Estimates, from a fitted model

For each compound: ML-estimated static dielectric constant; ML-estimated fundamental gap [eV]; ML-estimated incompressibility [gigapascals]; ML-estimated formation enthalpy per atom [eV/atom]
YMoN3 is 18.7 1.75 95 -0.99
Sr3BiTa3O12 [R-3m] is 55 3.56 129 -3.03
K3VZn3P2O12 is 7.4 3.70 48.3 -2.37
GaSbSeCl4 is 9.9 2.93 14.4 -1.03
DyZn6FeGe3O15 is 11.1 3.27 138 -2.06
SrTi(GeO3)3 is 12.6 3.88 103 -2.45
K6SO6 is 7.3 4.16 32.3 -1.90
Rb0.9Cs0.1I is 4.99 5.76 11.3 -1.71
LiBi3(BrO2)2 is 33.7 2.96 49.6 -1.42
VO2F is 23.3 2.34 31.5 -2.50
Bi7S4ClO6 is 73 1.66 51 -0.99
Mn2H8S3P2O12 is 6.7 5.16 41.0 -1.56
Sr2CaGe2O7 is 10.4 5.23 86 -2.78
EuZr2NbO8 is 25.6 3.66 168 -3.52
FeTeMoO6 is 14.6 2.52 62 -1.59
Sr3MoO6 is 21.1 2.84 112 -2.85
Rb3YbAl21C10N12 is 12.3 1.80 145 -0.89
Ca4InB3O10 is 10.2 5.16 100 -2.98
NaTl3Mo2O8 is 12.5 3.67 32.6 -1.70
Li3TaB0.076Cl0.2O3.915 is 14.6 5.03 89 -2.74
CeSr3Nb3O12 is 35.5 3.61 114 -3.29
BiH3 is 10.0 2.29 13.4 0.28
EuV2O6 is 15.9 2.10 121 -2.85
PbTi0.53Sn0.47O3 is 791 3.23 111 -2.08